Estimates, from a fitted model

# ML-estimated bulk modulus [GPa]; ML-estimated enthalpy of formation [eV/atom]
La3As14: 50 -0.64
BaPb(GeO3)3: 93 -1.96
K0.997Na0.003AlCO4: 44.7 -2.49
MnPtSe3: 49.0 -0.51
AlMo2N: 216 -0.47
K1.81Na0.19MgC2O6: 55 -2.15
Mg2Ta3FeN7: 206 -1.11
InBSe3 (R-3c): 36.5 -0.42
P3S5: 13.2 -0.28
Si3AgBO8: 84 -2.70
BrFMg: 39.6 -2.82
Ti3Al1.1N1.2P0.6: 171 -1.27
I2O3 (iodine(III) oxide): 29.0 -0.36
B50O2: 196 -0.25
CuHg: 92 0.00
FeBrO: 32.6 -1.25